Surrogate-model predictions for real and hypothetical materials (not calculations).

ML-r2SCAN meta-GGA predicts that C<sub>11</sub>H<sub>14</sub>N<sub>2</sub>O<sub>3</sub> [P1, triclinic] has an effective hole mass of 9 m₀. an ML model of the study of adsorption in HSE06 (starting from r²SCAN's structures) gives the (0001) face of Cs<sub>3</sub>Sc<sub>2</sub>F<sub>9</sub> (cesium scandium fluoride) [P6<sub>3</sub>/mmc, hexagonal] a CO adsorption energy (HSE06) of 0.0 eV. ML-r2SCAN meta-GGA predicts that Ra<sub>5</sub>B<sub>4</sub>O<sub>10</sub>F<sub>2</sub> [P2<sub>1</sub>/m, monoclinic] has a m<sub>e</sub>* of 0.5 m₀. ML-HSE06 with spin–orbit coupling predicts that Hg0.375Mg0.625S0.8125Te0.1875/In0.6875Al0.0625Ga0.25P on InP(001) (remark: this method failed a lab check) has a barrier height for holes going from Hg<sub>0.375</sub>Mg<sub>0.625</sub>S<sub>0.8125</sub>Te<sub>0.1875</sub> to In<sub>0.6875</sub>Al<sub>0.0625</sub>Ga<sub>0.25</sub>P of -0.5 eV. ML-r²SCAN and HSE06 gives Y<sub>2</sub>Cu(SeO<sub>3</sub>)<sub>4</sub> [P2<sub>1</sub>/c, monoclinic] a static dielectric constant of 8. ML-r²SCAN+rVV10 with HSE06 band edges predicts that Pm-3m NdCd(110) on P63/mmc LiO(11-20) (remark: this method failed a lab check; 4f levels left out) has a φ<sub>Bn</sub> of 1.0 eV. ML-r²SCAN+rVV10 gives In(101) on Li3PO4(010) (lithiophosphate structure) (remark: this method failed a lab check) an interfacial work of separation of 0.4 J/m^2. ML-r²SCAN+rVV10 gives Y4RhTe2Se [P2/m] a predicted electronic band gap of 0.0 eV. ML-r2SCAN meta-GGA gives W<sub>4</sub>SeS<sub>7</sub>(10-10) surface [P6<sub>3</sub>mc, hexagonal] an ionization potential (IP) of 5.0 eV. ML-r2SCAN meta-GGA gives CaZnTi<sub>2</sub>O<sub>6</sub> (calcium zinc titanium oxide) [P4<sub>2</sub>mc, tetragonal] an effective hole mass of 1.8 m₀. ML-r²SCAN+rVV10 gives the (10-10) face of CoSb (cobalt antimonide) [P6<sub>3</sub>/mmc, hexagonal] a workfunction of 4.9 eV. ML-r2SCAN meta-GGA gives NaCdBSe<sub>3</sub>(213) surface [P-1, triclinic] an ionization potential (IP) of 5.5 eV. ML-r2SCAN meta-GGA gives the YC<sub>2</sub>/InGaP<sub>2</sub>(110) interface an interface energy E<sub>int</sub> of -0.3 J/m^2. an ML model of the study of adsorption in HSE06+D4 (starting from r²SCAN's structures) predicts that Nd<sub>2</sub>Al<sub>6</sub>InFe<sub>3</sub>O<sub>18</sub>(010) surface [P2<sub>1</sub>2<sub>1</sub>2<sub>1</sub>, orthorhombic] has an adsorption energy of fluorine from HSE06 with the D4 dispersion correction of -0.2 eV. ML-r²SCAN+rVV10 predicts that Fe8CuNi7Te16 [R-3m] has a Drude plasma frequency of 1.8 eV. ML-r2SCAN meta-GGA gives Tb5CoBi2 [Pnma] a bulk modulus K of 59 GPa.